Values estimated by a neural network (not calculations).

Compound, Space group, Functional, Result
CaMnSiO₄, #62, ML-r2SCAN+U and HSE06, static k value 8.5
Co₄PtIn, #216, ML-DFT (r2SCAN), plasma frequency ω_p 5.44 eV